Surrogate-model predictions

- orthorhombic RuSb<sub>2</sub>(110) grown on rhombohedral LaCuO<sub>2</sub>(01-12): ML-r²SCAN+rVV10 work of separation 0.6 J/m²
- cubic Cr(100) grown on cubic RuAl(100): ML-r²SCAN+rVV10 work of separation 7.4 J/m²
- P4/mbm Nb3Si2(110) on P4/mbm Mo3B2(100): ML-r²SCAN+rVV10 work of separation 5 J/m²
- cubic DyH<sub>2</sub>(111) grown on cubic HoMg(100): ML-r²SCAN+rVV10 work of separation 1.5 J/m²
- I4/mmm SrGa4(101) on P63/mmc La(0001): ML-r²SCAN+rVV10 work of separation 2.9 J/m²
- cubic LaNi<sub>2</sub>(111) grown on orthorhombic Na<sub>2</sub>PtO<sub>2</sub>(010): ML-r²SCAN+rVV10 (remark: this method failed a lab check: work of separation) work of separation 1.2 J/m²
- Fddd TiGe2(111) on Pnma GeSe(100): ML-r²SCAN+rVV10 (remark: this method failed a lab check: work of separation) work of separation 0.5 J/m²
- hexagonal TiSe(10-10) grown on trigonal La<sub>2</sub>O<sub>3</sub>(0001): ML-r²SCAN+rVV10 (remark: this method failed a lab check: work of separation) work of separation 1.1 J/m²
- I4/mmm Gd2BiO2(101) on I4/mmm Ba4As2O(101): ML-r²SCAN+rVV10 (remark: this method failed a lab check: work of separation) work of separation 1.1 J/m²
- Cu<sub>3</sub>Au(111) on top of anti-anatase-type Mo<sub>2</sub>N(001): ML-r²SCAN+rVV10 (remark: this method has passed no lab check, and failed one on pairs that react) work of separation 2.9 J/m²
- Pb(001) on Ta2O5(111) (B-type pentoxide structure): ML-r²SCAN+rVV10 (remark: this method failed a lab check: a work of adhesion's change between two substrates) work of separation 0.4 J/m²
- orthorhombic NiGe(101) grown on orthorhombic ScSi(111): ML-r²SCAN+rVV10 work of separation 2.9 J/m²